Neural-network predictions for known or invented materials (not simulated directly)

When Ti3Ga on BAs (001) is calculated with ML-r2SCAN, the interface energy is 0.48 J/m².
We ran ML-r2SCAN on Ti5Te4 on Si (100) and found that its interface energy is 0.83 J/m².